- amorphous B89Sc11 oxynitride with 35% N: ML-r²SCAN+rVV10 (remark: a learned potential made the glass) density (d) 2.2 g/cm3
- amorphous Co66Fe22Y12: ML-r2SCAN (remark: a learned potential made the glass) density (d) 7.7 g/cm3
- amorphous Sn44Zn27Mg20In9 oxide: ML-r²SCAN+rVV10 (remark: a learned potential made the glass) density (d) 5.9 g/cm3
- a-Mg-Al-Hf-O (cation ratio Mg:Al:Hf = 58:27:15): ML-r²SCAN+rVV10 (remark: a learned potential made the glass) density (d) 4.4 g/cm3
- a-Al-Ti-W-P-O (cation ratio Al:Ti:W:P = 38:32:17:13): ML-r²SCAN+rVV10 (remark: a learned potential made the glass) density (d) 3.9 g/cm3
- amorphous Te89Ta11 oxide: ML-r²SCAN+rVV10 (remark: a learned potential made the glass) density (d) 5.8 g/cm3
- amorphous Ge17Se56Sb27: ML-r²SCAN+rVV10 (remark: a learned potential made the glass) density (d) 4.8 g/cm3
- amorphous W78Mg16Al6 oxide: ML-r²SCAN+rVV10 (remark: a learned potential made the glass) density (d) 5.3 g/cm3